{"formula": "GeCd₂NiO₆", "sg": "R3", "xc": "ML-DFT-r2SCAN", "energy separation to the next conduction band [eV]": 0.25}
{"formula": "Fr₂CaThF₈", "sg": "P2₁/m", "xc": "ML-DFT-r2SCAN", "energy separation to the next conduction band [eV]": 0.62}